# ML estimates for real and hypothetical materials

Q: What does an ML model of the study of adsorption in HSE06 (starting from r2SCAN+rVV10's structures) give for a (100) slab of LiGeBS$_4$ (I-4, no. 82)?
A: The adsorption energy of S by HSE06 is 0.4 eV.

Q: What does an ML model of the study of adsorption in HSE06+D4 (starting from r2SCAN's structures) give for a (10-14) slab of zinc metatitanate (R-3, no. 148)?
A: The adsorption energy of OH by HSE06+D4 is 1.6 eV.

Q: What does ML-RPBE give for a (110) slab of SrMgTaNbAl$_4$ (Pm, no. 6)?
A: The adsorption energy of H by RPBE is -0.6 eV.

Q: What does an ML model of the study of adsorption in HSE06 (starting from r2SCAN's structures) give for a (0001) slab of CoRu$_2$Mo$_6$ (R-3m, no. 166)?
A: The adsorption energy of H by HSE06 is -0.8 eV.

Q: What does ML-r2SCAN give for a (100) slab of Os$_2$TaIn (Fm-3m, no. 225)?
A: The adsorption energy of H2O by r2SCAN is -0.8 eV.

Task: estimate the ML-RPBE result for a (010) slab of La$_2$Pb$_5$Sb$_3$ (Cmmm, no. 65).
Answer: adsorption energy of O by RPBE 0.5 eV

Task: estimate the ML model of the study of adsorption in HSE06+D4 (starting from r2SCAN's structures) result for a (001) slab of CaSb$_{10}$O$_{10}$Se$_6$ (C2/c, no. 15).
Answer: adsorption energy of S by HSE06+D4 0.6 eV

Task: estimate the ML-RPBE result for a (010) slab of ZrMn$_6$Al$_6$ (Imm2, no. 44).
Answer: adsorption energy of N by RPBE -1.3 eV

Q: What does ML-r2SCAN give for a (010) slab of Y$_9$Cu$_8$Ni$_6$Pd$_6$ (Cccm, no. 66)?
A: The adsorption energy of N by r2SCAN is -1.0 eV.

Q: What does ML-r2SCAN give for the (11-2) surface of In2NbO3 (P1)?
A: The adsorption energy of COOH by r2SCAN is -1.0 eV.

Q: What does ML-RPBE give for a (100) slab of TaIrPtAu (I-4m2, no. 119)?
A: The adsorption energy of CO by RPBE is -1.5 eV.

Q: What does ML-r2SCAN give for a (01-12) slab of FeGe$_2$Cu$_4$ (R-3m, no. 166)?
A: The adsorption energy of H by r2SCAN is -0.2 eV.